Estimates for ideal, clean interfaces

{"formula": "Pmmn Ag3Sn(001) on R-3m LiPb(11-20)", "xc": "estimated r2SCAN+rVV10", "interface separation energy [J/m^2]": 1.1}
{"formula": "P6/mmm YGa2(0001) on Pnna GeAsSe(001)", "xc": "estimated r2SCAN+rVV10", "remark": "this method failed a lab check: work of separation", "interface separation energy [J/m^2]": 2.4}
{"formula": "Pm-3m TmTl(111) on Im-3m Ta(111)", "xc": "estimated r2SCAN+rVV10", "interface separation energy [J/m^2]": 2.9}
{"formula": "face-centered cubic Pt(111) on orthorhombic IrSi(101)", "xc": "estimated r2SCAN+rVV10", "interface separation energy [J/m^2]": 4.1}
{"formula": "trigonal MgI2(0001) on orthorhombic BaCO3(001)", "xc": "estimated r2SCAN+rVV10", "interface separation energy [J/m^2]": 0.2}
{"formula": "tetragonal MoO2(100) on orthorhombic PdS2(001)", "xc": "estimated r2SCAN+rVV10", "remark": "this method failed a lab check: work of separation", "interface separation energy [J/m^2]": 0.3}
{"formula": "P6/mmm YSi2(10-10) on P-6m2 WC(11-20)", "xc": "estimated r2SCAN+rVV10", "interface separation energy [J/m^2]": 3.4}
{"formula": "Cmcm ScGe2(001) on I4/mmm Mn3Ga(001)", "xc": "estimated r2SCAN+rVV10", "interface separation energy [J/m^2]": 2.8}